Estimated by a model fitted to DFT

When P4/mbm Ta3B2(100) on P-3m1 Ta2C(10-10) is calculated with surrogate r2SCAN+rVV10, the work of separation is 5.72 J m-2.
We ran surrogate r2SCAN+rVV10 on P4/mmm CuAu(110) grown on I-42d AgAlS2(110) (remark: this method failed a lab check: work of separation) and found that its work of separation is 1.2 J m-2.